Within ML-r2SCAN+rVV10 and r2SCAN, ScYTl2Te4 (No. 160) is found to have a binding energy of the hole polaron of 13.9 meV.